Estimates from a network trained on simulations for materials that may not exist (not calculations).

We ran ML-r2SCAN+rVV10 on TiAl (101) on top of lithium niobate-type LiTaO$_3$ (10$\bar{1}$0) (remark: this method failed a lab check) and found that its min(W$_{sep}$, 2γ_metal) is 1.78 J m-2.
We ran ML-r2SCAN+rVV10 on Ir(111) on Mo2B(101) (CuAl2 structure) (remark: this method failed a lab check) and found that its min(W$_{sep}$, 2γ_metal) is 5.3 J m-2.
We ran ML-r2SCAN+rVV10 on Cu(111) on Ta3N5(011) (pseudobrookite structure) (remark: this method failed a lab check) and found that its min(W$_{sep}$, 2γ_metal) is 1.39 J m-2.
When Pd (001) on top of rock salt-type HfN (110) is calculated with ML-r2SCAN+rVV10 (remark: this method failed a lab check), the min(W$_{sep}$, 2γ_metal) is 4.20 J m-2.